Formula	Space group	Functional	Modulus of hydrostatic compression [GPa]
Nb4ZnMg3	P4/mmm	ML-r2SCAN meta-GGA	96
trigonal CaNb42Mo3Pt4Pb	P31m, #157	ML-r2SCAN meta-GGA	175
orthorhombic Y6CuZn5	Cmmm, #65	ML-r2SCAN meta-GGA	67
cubic Ti4Be2O	Fd-3m, #227	ML-r2SCAN meta-GGA	154